At the ML-r2SCAN + spin-orbit coupling level, barium uranium copper arsenide (BaUCuAs3) (space group Cmcm) shows a valence spin splitting coefficient α of 0.0000 eV Å.
According to ML-r2SCAN + spin-orbit coupling, N22H22Te4 (space group Cc) has a valence spin splitting coefficient α of 0.1242 eV Å.